Neural-network predictions (not calculations).

Compound  Functional  Remark  Result
interface of InxGa1−xAs (x = 0.9375) with Zn0.5Cd0.5Se0.375Te0.625 on In0.125Ga0.875Sb(110)  ML-HSE06 + SOC  this method failed a lab check  VBM of In0.9375Ga0.0625As relative to Zn0.5Cd0.5Se0.375Te0.625 0.34 eV
MgS0.9375Se0.0625/Cd0.8125Mg0.1875S0.875Se0.125 on InP(001)  ML-HSE06 + SOC  this method failed a lab check  VBM of MgS0.9375Se0.0625 relative to Cd0.8125Mg0.1875S0.875Se0.125 -0.57 eV
interface of In0.5625Al0.4375As0.6875P0.3125 with InxAl1−xAs (x = 0.0625) on In0.25Al0.75As(001)  ML-HSE06 + SOC  this method failed a lab check  VBM of In0.5625Al0.4375As0.6875P0.3125 relative to In0.0625Al0.9375As 0.15 eV
interface of Cd0.375Mg0.625S0.0625Te0.9375 with HgxCd1−xTe (x = 0.1875) on Zn0.5Mg0.5Te(110)  ML-HSE06 + SOC  this method failed a lab check  VBM of Cd0.375Mg0.625S0.0625Te0.9375 relative to Hg0.1875Cd0.8125Te -0.64 eV
interface of GaAs1−xPx (x = 0.4375) with In0.25Al0.75As0.875P0.125 on In0.6875Ga0.3125P(001)  ML-HSE06 + SOC  this method failed a lab check  VBM of GaAs0.5625P0.4375 relative to In0.25Al0.75As0.875P0.125 0.40 eV
Si0.8125Ge0.1875/In0.9375Ga0.0625P on Si0.75Ge0.25(110)  ML-HSE06 + SOC  this method failed a lab check  VBM of Si0.8125Ge0.1875 relative to In0.9375Ga0.0625P -0.06 eV
interface of AlxGa1−xAs (x = 0.4375) with ZnSe on GaAs(001)  ML-HSE06 + SOC  this method failed a lab check  VBM of Al0.4375Ga0.5625As relative to ZnSe 0.72 eV
interface of Si1−xGex (x = 0.5625) with Si1−xGex (x = 0.84375) on Si0.25Ge0.75(001)  ML-HSE06 + SOC  this method failed a lab check  VBM of Si0.4375Ge0.5625 relative to Si0.15625Ge0.84375 -0.22 eV
interface of CdxMg1−xTe (x = 0.5) with InxAl1−xSb (x = 0.75) on CdTe(001)  ML-HSE06 + SOC  this method failed a lab check  VBM of Cd0.5Mg0.5Te relative to In0.75Al0.25Sb -0.99 eV
interface of Al0.8125Ga0.1875As0.8125Sb0.1875 with InP on InP(001)  ML-HSE06 + SOC  this method failed a lab check  VBM of Al0.8125Ga0.1875As0.8125Sb0.1875 relative to InP 0.34 eV
interface of ZnxCd1−xSe (x = 0.25) with CdxMg1−xTe (x = 0.125) on CdTe(001)  ML-HSE06 + SOC  this method failed a lab check  VBM of Zn0.25Cd0.75Se relative to Cd0.125Mg0.875Te 0.17 eV
interface of InxGa1−xP (x = 0.9375) with In0.5625Al0.4375As0.75P0.25 on In0.0625Ga0.9375As(001)  ML-HSE06 + SOC  this method failed a lab check  VBM of In0.9375Ga0.0625P relative to In0.5625Al0.4375As0.75P0.25 -0.15 eV
interface of Si1−xGex (x = 0.15625) with Si1−xGex (x = 0.21875) on Si(001)  ML-HSE06 + SOC  this method failed a lab check  VBM of Si0.84375Ge0.15625 relative to Si0.78125Ge0.21875 -0.06 eV
interface of InxGa1−xAs (x = 0.5) with In0.625Al0.125Ga0.25As0.375P0.625 on InP(001)  ML-HSE06 + SOC  this method failed a lab check  VBM of In0.5Ga0.5As relative to In0.625Al0.125Ga0.25As0.375P0.625 0.26 eV
interface of InxGa1−xAs (x = 0.3125) with InxAl1−xAs (x = 0.8125) on InP(001)  ML-HSE06 + SOC  this method failed a lab check  VBM of In0.3125Ga0.6875As relative to In0.8125Al0.1875As 0.09 eV
interface of GaSb with InxAl1−xAs (x = 0.25) on GaSb(110)  ML-HSE06 + SOC  this method failed a lab check  VBM of GaSb relative to In0.25Al0.75As 0.78 eV
interface of CdS with MgS1−xTex (x = 0.625) on ZnTe(110)  ML-HSE06 + SOC  this method failed a lab check  VBM of CdS relative to MgS0.375Te0.625 -0.50 eV
Al0.125Ga0.875As/Cd0.8125Mg0.1875S0.5625Se0.4375 on InP(001)  ML-HSE06 + SOC  this method failed a lab check  VBM of Al0.125Ga0.875As relative to Cd0.8125Mg0.1875S0.5625Se0.4375 1.31 eV
In0.25Al0.1875Ga0.5625As/In0.8125Ga0.1875As0.9375P0.0625 on InP(001)  ML-HSE06 + SOC  this method failed a lab check  VBM of In0.25Al0.1875Ga0.5625As relative to In0.8125Ga0.1875As0.9375P0.0625 -0.07 eV
interface of GaSb with InxAl1−xAs (x = 0.5625) on InAs(001)  ML-HSE06 + SOC  this method failed a lab check  VBM of GaSb relative to In0.5625Al0.4375As 0.72 eV
interface of Si1−xGex (x = 0.3125) with Si1−xGex (x = 0.125) on Si0.5Ge0.5(001)  ML-HSE06 + SOC  this method failed a lab check  VBM of Si0.6875Ge0.3125 relative to Si0.875Ge0.125 0.09 eV
interface of Hg0.0625Zn0.0625Mg0.875Te with CdxMg1−xTe (x = 0.4375) on CdTe(001)  ML-HSE06 + SOC  this method failed a lab check  VBM of Hg0.0625Zn0.0625Mg0.875Te relative to Cd0.4375Mg0.5625Te -0.15 eV
interface of ZnSe1−xTex (x = 0.0625) with InxGa1−xAs (x = 0.0625) on Ge(110)  ML-HSE06 + SOC  this method failed a lab check  VBM of ZnSe0.9375Te0.0625 relative to In0.0625Ga0.9375As -0.83 eV
interface of ZnxCd1−xSe (x = 0.6875) with Zn0.75Cd0.1875Mg0.0625S0.375Se0.625 on Zn0.875Cd0.125Se(001)  ML-HSE06 + SOC  this method failed a lab check  VBM of Zn0.6875Cd0.3125Se relative to Zn0.75Cd0.1875Mg0.0625S0.375Se0.625 0.26 eV